Estimated by a model fitted to DFT

| compound | space group | system | functional | result |
|---|---|---|---|---|
| monoclinic HfO2 | - | complex formed by a Sn atom occupying a Hf lattice site and a N interstitial | ML-hybrid DFT (HSE06) | E_bind for Sn(Hf)^× + N(i)′′′ ⇌ (Sn(Hf)–N(i))′′′ (positive = bound) 0.41 eV |
| alpha-Al2O3 | R-3c | F on O's site next to Sn on Al's site | ML-predicted hybrid DFT (HSE06) | E_bind for F(O)^• + Sn(Al)′ ⇌ (F(O)–Sn(Al))^× (positive = bound) 1.39 eV |
| diamond cubic Si | Fd-3m | Zn on Si's site next to interstitial Mn | ML-hybrid DFT (HSE06) | E_bind for neutral defects (positive = bound) 2.65 eV |
| 4H-SiC | - | complex formed by a Cr atom occupying a C lattice site and a Zn atom occupying a C lattice site | ML-estimated hybrid DFT (HSE06) | E_bind for Cr(C)^× + Zn(C)′ ⇌ (Cr(C)–Zn(C))′ (positive = bound) 1.3 eV |
| monoclinic ordered Hf0.5Zr0.5O2 | Pc | complex formed by a N atom occupying an O lattice site and a F interstitial, ordered alloy | ML-predicted hybrid DFT (HSE06) | E_bind for Fermi level at the host's own trapped hole's level (positive = bound) 0.86 eV |
| monoclinic ZrO2 | - | complex formed by a Cu interstitial and interstitial O | ML-predicted hybrid DFT (HSE06) | E_bind for Cu(i)^•• + O(i)^× ⇌ (Cu(i)–O(i))^•• (positive = bound) 0.22 eV |
| α-quartz SiO2 | P3221 | Li on Si's site next to P on O's site | surrogate hybrid DFT (HSE06) | E_bind for neutral defects (positive = bound) 7.18 eV |
| cubic C | Fd-3m | complex formed by a substitutional Ge atom and a Li interstitial | ML-hybrid DFT (HSE06) | E_bind for Ge(C)^× + Li(i)^× ⇌ (Ge(C)–Li(i))^× (positive = bound) 0.67 eV |
| rutile GeO2 | P42/mnm | Se on O's site next to a vacancy of O | surrogate hybrid DFT (HSE06) | E_bind for EF at midgap (positive = bound) 0.87 eV |
| monoclinic Ga2O3 | - | complex formed by an As atom occupying an O lattice site and a S atom occupying an O lattice site | ML-predicted hybrid DFT (HSE06) | E_bind for EF at midgap (positive = bound) 0.82 eV |
| wurtzite GaN | P63mc | complex formed by an In atom occupying a Ga lattice site and a Cl interstitial | estimated hybrid DFT (HSE06) | E_bind for EF at the CBM (positive = bound) 0.23 eV |
| cubic GaP | - | complex formed by a Ta atom occupying a Ga lattice site and a C interstitial | surrogate hybrid DFT (HSE06) | E_bind for Ta(Ga)^• + C(i)^× ⇌ (Ta(Ga)–C(i))^• (positive = bound) 1.11 eV |